The (021) surface of Ca3HfP2Se2 (Cmmm) was studied in an ML model of the study of adsorption in HSE06+D4 (starting from r2SCAN+rVV10's structures), where its HSE06-D4 adsorption energy of CO equals -0.77 eV.